Estimated by a model fitted to DFT

Q: What does ML-r²SCAN+rVV10 give for Ir2P(111) (Fm-3m) on a BN(0001) (P63/mmc) substrate (remark: this method failed a lab check: work of separation)?
A: The work per unit area to separate the interface into two free surfaces is 0.3 J m-2.

Task: estimate the ML-r²SCAN+rVV10 result for Pb(111) on Si3N4(10−10) (β-silicon nitride structure) (remark: this method failed its lab check).
Answer: reversible work per unit area to separate the interface into two free surfaces 0.7 J m-2

Task: estimate the ML-r²SCAN+rVV10 result for NiB(010) (Cmcm) on a RbLaSe2(10-14) (R-3m) substrate (remark: this method failed a lab check: work of separation).
Answer: work per unit area to separate the interface into two free surfaces 0.73 J m-2

Task: estimate the ML-r²SCAN+rVV10 result for Ta2B(001) (I4/mcm) on a BaMg2Bi2(0001) (P-3m1) substrate (remark: this method failed a lab check: work of separation).
Answer: work per unit area to separate the interface into two free surfaces 1.77 J m-2

Q: What does ML-r²SCAN+rVV10 give for a film of Cu3Au(111) on Sc2Si2O7(110) (thortveitite type) (remark: this method failed a lab check: a work of adhesion's change between two substrates)?
A: The reversible work per unit area to separate the interface into two free surfaces is 0.79 J m-2.

Task: estimate the ML-r²SCAN+rVV10 result for CuI(110) (F-43m) on an InAs(100) (F-43m) substrate.
Answer: work per unit area to separate the interface into two free surfaces 0.25 J m-2

Task: estimate the ML-r²SCAN+rVV10 result for Sr2Nb5O9(001) (P4/mmm) on a LaPd3(100) (Pm-3m) substrate.
Answer: work per unit area to separate the interface into two free surfaces 2.64 J m-2

Task: estimate the ML-r²SCAN+rVV10 result for P63/mmc Cd(10-10) on Pnma GeSe(100) (remark: this method failed a lab check: work of separation).
Answer: work per unit area to separate the interface into two free surfaces 0.59 J m-2

Q: What does ML-r²SCAN+rVV10 give for P63/mmc Os(10-11) on Pm-3m LiTl(110)?
A: The work per unit area to separate the interface into two free surfaces is 2.99 J m-2.

Task: estimate the ML-r²SCAN+rVV10 result for Sb(0001) (R-3m) on a ThGe(100) (Fm-3m) substrate.
Answer: work per unit area to separate the interface into two free surfaces 0.8 J m-2

Q: What does ML-r²SCAN+rVV10 give for CaAg(001) (Cmcm) on a TaSi2(10-10) (P6422) substrate?
A: The work per unit area to separate the interface into two free surfaces is 2.12 J m-2.

Task: estimate the ML-r²SCAN+rVV10 result for TmTl(111) (Pm-3m) on a Ti3AlN(111) (Pm-3m) substrate.
Answer: work per unit area to separate the interface into two free surfaces 2.69 J m-2

Q: What does ML-r²SCAN+rVV10 give for WN(10-10) (P-6m2) on an AgLaOS(102) (P4/nmm) substrate (remark: this method failed a lab check: work of separation)?
A: The work per unit area to separate the interface into two free surfaces is 1.12 J m-2.

Q: What does ML-r²SCAN+rVV10 give for Ag2F(01-11) (P-3m1) on an AgAlSe2(101) (I-42d) substrate (remark: this method failed a lab check: work of separation)?
A: The work per unit area to separate the interface into two free surfaces is 1.46 J m-2.

Q: What does ML-r²SCAN+rVV10 give for Cr3C2(001) (Pnma) on a MoS2(0001) (R3m) substrate (remark: this method failed a lab check: work of separation)?
A: The work per unit area to separate the interface into two free surfaces is 1.73 J m-2.

Q: What does ML-r²SCAN+rVV10 give for La(111) on KCl(001) (rock salt structure) (remark: this method failed a lab check: a work of adhesion's change between two substrates)?
A: The reversible work per unit area to separate the interface into two free surfaces is 0.43 J m-2.

Task: estimate the ML-r²SCAN+rVV10 result for I4/mmm ZrH2(101) on Pmc21 AlGaN2(100) [wurtzite (11-20)] (remark: this method failed a lab check: work of separation).
Answer: work per unit area to separate the interface into two free surfaces 1.71 J m-2

Q: What does ML-r²SCAN+rVV10 give for LaRu2(100) (Fd-3m) on an YSe(100) (Fm-3m) substrate?
A: The work per unit area to separate the interface into two free surfaces is 1.79 J m-2.

Q: What does ML-r²SCAN+rVV10 give for TaNi3(100) (Pmmn) on a Li2Te(110) (Fm-3m) substrate (remark: this method failed a lab check: work of separation)?
A: The work per unit area to separate the interface into two free surfaces is 1.33 J m-2.

Task: estimate the ML-r²SCAN+rVV10 result for Pt2Si(101) (I4/mmm) on an YCo5(10-10) (P6/mmm) substrate.
Answer: work per unit area to separate the interface into two free surfaces 3.32 J m-2

Task: estimate the ML-r²SCAN+rVV10 result for P21/m TiS3(001) on P2/c InTaO4(010).
Answer: work per unit area to separate the interface into two free surfaces 0.35 J m-2

Task: estimate the ML-r²SCAN+rVV10 result for YGe3(021) (Cmcm) on a MgMoN2(10-12) (P63/mmc) substrate (remark: this method failed a lab check: work of separation).
Answer: work per unit area to separate the interface into two free surfaces 1.78 J m-2

Task: estimate the ML-r²SCAN+rVV10 result for HfN(100) (Fm-3m) on a CaF2(111) (Fm-3m) substrate (remark: this method failed a lab check: work of separation).
Answer: work per unit area to separate the interface into two free surfaces 1.11 J m-2

Q: What does ML-r²SCAN+rVV10 give for Bi2Ir2O7(111) (Fd-3m) on a Cr2AlC(0001) (P63/mmc) substrate?
A: The work per unit area to separate the interface into two free surfaces is 4.11 J m-2.

Q: What does ML-r²SCAN+rVV10 give for Zr(10-11) (P63/mmc) on a Pt2B(0001) (P63/mmc) substrate?
A: The work per unit area to separate the interface into two free surfaces is 4.72 J m-2.

Q: What does ML-r²SCAN+rVV10 give for NbPd3(001) (I4/mmm) on a TiB(001) (Pnma) substrate?
A: The work per unit area to separate the interface into two free surfaces is 4.62 J m-2.

Task: estimate the ML-r²SCAN+rVV10 result for Cu6Sn5(001) (C2/c) on a Pd7Se2(001) (P21/c) substrate.
Answer: work per unit area to separate the interface into two free surfaces 2.51 J m-2

Task: estimate the ML-r²SCAN+rVV10 result for a film of Nb(110) on Ca-terminated CaSnO3(010) (orthorhombic perovskite type) (remark: this method failed a lab check: a work of adhesion's change between two substrates).
Answer: reversible work per unit area to separate the interface into two free surfaces 1.66 J m-2

Task: estimate the ML-r²SCAN+rVV10 result for WN(10-10) (P-6m2) on a RuSi(100) (P213) substrate (remark: this method failed a lab check: work of separation).
Answer: work per unit area to separate the interface into two free surfaces 2.57 J m-2

Q: What does ML-r²SCAN+rVV10 give for Pm-3m SrTl(100) on I4/mcm CuAl2(110)?
A: The work per unit area to separate the interface into two free surfaces is 1.82 J m-2.

Q: What does ML-r²SCAN+rVV10 give for La2O3(0001) (P-3m1) on a GdTaO4(010) (P2/c) substrate?
A: The work per unit area to separate the interface into two free surfaces is 1.53 J m-2.

Task: estimate the ML-r²SCAN+rVV10 result for F-43m GaP(100) on I-4 Cu2ZnSnS4(001).
Answer: work per unit area to separate the interface into two free surfaces 1.55 J m-2